Machine-learning estimates, not calculations

cubic ZrRu (110)/hexagonal Ru2B3 (10-11) interface / ML-r2SCAN+rVV10 / work of interfacial separation: 4.7 J/m^2
trigonal TiS2 (0001)/cubic SrF2 (111) interface / ML-r2SCAN+rVV10 / work of interfacial separation: 0.3 J/m^2
bcc Nb (110)/orthorhombic Ti3B4 (001) interface / ML-r2SCAN+rVV10 / work of interfacial separation: 3.4 J/m^2
BeO (10−10)–Pt (001) interface / ML-r2SCAN+rVV10 (remark: this method failed a lab check: a work of adhesion's change between two substrates) / work of separation (WoS): 0.9 J/m^2
tetragonal Nb5Se4 (100)/cubic NaCl (110) interface / ML-r2SCAN+rVV10 (remark: this method failed a lab check: work of separation) / work of interfacial separation: 0.2 J/m^2
orthorhombic Al2TiO5 (010)/trigonal SiO2 (01-11) interface / ML-r2SCAN+rVV10 / work of interfacial separation: 1.7 J/m^2
rhombohedral RbErO2 (0001)/cubic SnF3 (111) interface / ML-r2SCAN+rVV10 / work of interfacial separation: 0.8 J/m^2
trigonal Ho2O2Se (0001)/orthorhombic CaZrO3 (100) interface / ML-r2SCAN+rVV10 / work of interfacial separation: 1.5 J/m^2